Rough figures, taken from calculations and perturbed at random

- 4H-SiC, single O atom replacing C in the first coordination shell of the Si vacancy: approximate HSE06 -1/-2 ionization level above the VBM 2.13 eV